Surrogate-model predictions for materials that may not exist (not calculations).

We ran ML-r2SCAN+U on SrGe2O5 [P43] and found that its mean electron effective mass is 0.36 m_e.
We ran ML-r2SCAN+rVV10 on Sb2(Sm2O4)2·7H2O [C2/c, no. 15] and found that its mean electron effective mass is 1.07 m_e.
We ran ML-r2SCAN, over all directions on PmTb2O4Cl [P4/mmm, no. 123] and found that its mean electron effective mass is 0.57 m_e.
We ran ML-r2SCAN+U on RaVMoO6 [Cc, no. 9] and found that its mean electron effective mass is 5.9 m_e.